Machine-learning estimates, not calculations

Compound; Space group; System; Method; Result
HfZrO4; -; Fe atom at an interstitial site in charge state 0, ordered ferroelectric; ML-HSE06; migration barrier 1.45 eV
YF3; Pnma; N on interstitial sites in the -1 charge state, orthorhombic; ML-predicted r2SCAN; migration barrier 0.89 eV
GaSb; F-43m; migration of interstitial molybdenum, zinc-blende, charge 0; ML-estimated r2SCAN; migration barrier 1.02 eV
monoclinic ZrO2; -; Fe(Zr) diffusing via V(Zr) [0]; ML-estimated r2SCAN; hopping barrier for long-range diffusion 2.98 eV